Estimated by a model fitted to DFT

ML-predicted r2SCAN+rVV10 gives hexagonal Hf$_{5}$Al$_{3}$N (0001) on top of tetragonal CoPt (001) a work per unit area to separate the interface into two free surfaces of 4.6 J/m^2.
ML-predicted r2SCAN+rVV10 predicts that C2221 Y3TaO7(100) on F-43m InP(110) has a work per unit area to separate the interface into two free surfaces of 1 J/m^2.